Fe2SeTe [P-4m2] was studied in ML-r²SCAN, where its static dielectric constant ε0 equals 13.0.

amorphous Pt36Ti28Ta19P17 oxide was studied in ML-r²SCAN (remark: a learned potential made the glass), where its static relative permittivity εr equals 15.6.

Within ML-r²SCAN+rVV10, amorphous As65Sr35 oxide (remark: a learned potential made the glass) is found to have a density of 4.41 g cm⁻³.

Within ML-r²SCAN with HSE06 band edges, a NbNi3/AlGaSb2(001) stack (remark: this method failed a lab check) is found to have an n-type barrier height of 0.52 eV.